Properties predicted by machine learning for possibly hypothetical materials (not calculations):

In0.8125Al0.1875As0.4375P0.5625/In0.0625Al0.375Ga0.5625As on GaAs(001) by ML-HSE06 + SOC → estimated Eg(In0.8125Al0.1875As0.4375P0.5625) 1.36 eV
MgS0.375Se0.625/Zn0.1875Mg0.8125S0.5625Se0.4375 interface, pseudomorphic on MgS0.875Se0.125(001) by ML-HSE06 + SOC → estimated Eg(MgS0.375Se0.625) 3.67 eV
Al0.1875Ga0.8125As0.75P0.25/Al0.4375Ga0.5625As interface, pseudomorphic on GaAs0.375Sb0.625(110) by ML-HSE06 + SOC → estimated Eg(Al0.1875Ga0.8125As0.75P0.25) 0.63 eV
GaSb/In0.4375Ga0.5625As0.0625Sb0.9375 interface, pseudomorphic on InP(001) by ML-HSE06 + SOC → estimated Eg(GaSb) 0.66 eV
In0.4375Al0.5Ga0.0625P/Hg0.1875Zn0.8125Se interface, pseudomorphic on Ge0.90625Sn0.09375(110) by ML-HSE06 + SOC → estimated Eg(In0.4375Al0.5Ga0.0625P) 2.11 eV
Zn0.25Mg0.75S/ZnS0.625Se0.375 interface, pseudomorphic on Si0.5Ge0.5(001) by ML-HSE06 + SOC → estimated Eg(Zn0.25Mg0.75S) 4.06 eV
InAs0.75Sb0.25/In0.25Al0.75As0.5Sb0.5 interface, pseudomorphic on InAs0.375P0.625(001) by ML-HSE06 + SOC → estimated Eg(InAs0.75Sb0.25) 0.123 eV
Si0.875Sn0.125/Zn0.5625Cd0.4375S interface, pseudomorphic on GaP(001) by ML-HSE06 + SOC → estimated Eg(Si0.875Sn0.125) 0.73 eV
Si0.125Ge0.875/Al0.3125Ga0.6875As0.625P0.375 interface, pseudomorphic on AlAs0.5625P0.4375(001) by ML-HSE06 + SOC → estimated Eg(Si0.125Ge0.875) 0.82 eV
In0.875Al0.125P/In0.4375Al0.5625As interface, pseudomorphic on In0.54Al0.46As(110) by ML-HSE06 + SOC → estimated Eg(In0.875Al0.125P) 1.53 eV
In0.25Al0.125Ga0.625As/In0.0625Al0.9375As0.3125P0.6875 interface, pseudomorphic on GaAs(001) by ML-HSE06 + SOC → estimated Eg(In0.25Al0.125Ga0.625As) 1.16 eV
In0.9375Ga0.0625As/In0.25Ga0.75Sb on GaSb(110) by ML-HSE06 + SOC → estimated Eg(In0.9375Ga0.0625As) 0.219 eV